Neither calculated nor measured, every value below is a machine-learned model's estimate of what the named method would find. Some random noise has been added.

The surrogate HSE06 pair binding energy (energy of the isolated neutral defects minus that of the neutral pair) for a single Zn adatom next to the Pd adatom in monolayer WS2 is 2.52 eV.
With the surrogate HSE06 functional, the neutral-pair binding energy (positive when the pair is more stable than its separate neutral parts) for the B_i defect in the first coordination shell of an extra Co atom between lattice sites in orthorhombic Si2N2O works out to about 3.3 eV.
Going by surrogate HSE06, the pair binding energy (energy of the isolated neutral defects minus that of the neutral pair) for an interstitial B atom next to the Au interstitial in zircon, ZrSiO4 should be about 2.35 eV.
The surrogate HSE06 number for the pairwise binding energy of a defect pair in fluorite CeO2 with an interstitial Li atom next to H occupying one O site (remark: all defects neutral) is about 1.9 eV.
In the case of one Cl atom in place of a host O atom and the Li_i defect in adjacent positions in the Cu2O lattice, the defect binding energy (pair and separate parts all uncharged, positive means bound) from surrogate HSE06 is 1.16 eV.
At the surrogate HSE06 level, the neutral-state binding energy for the La-on-Sn substitution directly beside a single Na atom replacing Sn in SnO (P4/nmm) is 0.35 eV.
Property: binding energy (cost of moving the two defects far apart, all species neutral); system: a pair of adjacent defects in zinc-blende GaAs comprising the Cu-on-Ga substitution and an extra Cr atom between lattice sites; surrogate HSE06 value: about 2.2 eV.
For the pair binding strength (energy by which the neutral pair lies below its separate neutral constituents) for a pair of adjacent defects in GaP comprising an interstitial Pd atom and Fe on the Ga sublattice, the surrogate HSE06 value is about 0.8 eV.
Surrogate HSE06 pairwise binding energy for the nearest-neighbour configuration of the Ti interstitial and Be on the Al sublattice in Al2O3 (R-3c) (remark: all defects neutral): about 8.1 eV.
At the surrogate HSE06 level, the binding energy for Hf0.5Zr0.5O2 in hafnia's polar orthorhombic form, with Hf and Zr in alternate (001) planes with a vacant Zr site sitting right next to Re substituting for Hf (remark: all defects neutral) is 2.5 eV.
For the first-neighbour pair formed by substitutional Co on the Sn site and the Sn monovacancy in litharge-type SnO (remark: all defects neutral), we find the surrogate HSE06 defect-pair binding energy to be -0.2 eV.
Turning to the nearest-neighbour pair of the Cl-on-O substitution and an interstitial Cu atom in Ga2O3 (C2/m), the surrogate HSE06 binding energy (energy released when two neutral defects form a neutral pair) amounts to -0.6 eV.
[surrogate HSE06] The binding energy (energy released when two neutral defects form a neutral pair) for Co substituting for Si next to the C vacancy in 3C-SiC is 3.16 eV.
Method: surrogate HSE06; property: complex binding energy (sum of the two neutral formation energies minus that of the neutral pair); structure: the Au_i defect immediately neighbouring a single Te atom replacing O in hexagonal La2O3; value: 0.34 eV.
When an interstitial Ti atom with one Fe atom in an interstitial position as its nearest neighbour in rutile GeO2 is treated with surrogate HSE06, the neutral-pair binding energy (positive when the pair is more stable than its separate neutral parts) is about 0.5 eV.
